P4/nmm BaHfN2(001) on P42/nmc ZrO2(100) | ML-r2SCAN+rVV10 (remark: this method failed a lab check) | work of separation per unit area 1.4 J m-2
Tc(10-11) (P6_3/mmc)/ZnSnAs2(110) (I-42d) junction | ML-r2SCAN+rVV10 (remark: this method failed a lab check) | work of separation per unit area 2.9 J m-2